At the ML-r2SCAN meta-GGA level, Mg2InN (Cmcm) shows a resistivity at 300 K of 40.2 μΩ cm. At the ML-DFT (PBEsol) level, BaMn<sub>2</sub>Ge<sub>2</sub> (No. 139) shows a resistivity at 300 K of 108 μΩ cm. According to ML-r2SCAN meta-GGA, one platinum and one tellurium atom with their lattice sites swapped in CuPtTe<sub>4</sub> (No. 10) (charge: 0) has an energy to exchange two nearby atoms of 1.66 eV. According to ML-r2SCAN meta-GGA, Lu<sub>17</sub>Al<sub>6</sub>MoO<sub>36</sub> (No. 8) (remark: without LO-TO splitting) has a highest zone-center phonon of 753 cm-1.